These calculated values have been blurred a little, so none is exact

We ran approximate DFT-HSE06 on the P-F pair (P_N–F_N) in wurtzite GaN and found that its pair binding energy for neutral defects (positive if bound) is 0.3 eV.
When the C-Ge pair (Cᵢ–Ge_Si) in 4H-CSi in P6₃mc is calculated with approximate DFT-HSE06, the (+/0) CTL above the VBM is 1.71 eV.